Crystal & Symmetry & System & Functional & Solution energy relative to the elemental solute [eV] \\
\hline
Pt & Fm$\bar{3}$m & dilute-limit Zr incorporation & ML-r²SCAN & -4.37 \\